Estimated by a model fitted to DFT

Formula; Method; Remark; Ideal work of separation [J m-2]
Ta(110) on a Sr-ended SrZrO₃(010) (orthorhombic perovskite type) substrate; ML-estimated r²SCAN+rVV10; this method failed a lab check: a work of adhesion's change between two substrates; 1.41
AgMg(110) on Ta2O5(100) (B-type pentoxide structure); ML-estimated r²SCAN+rVV10; this method failed a lab check: a work of adhesion's change between two substrates; 1.13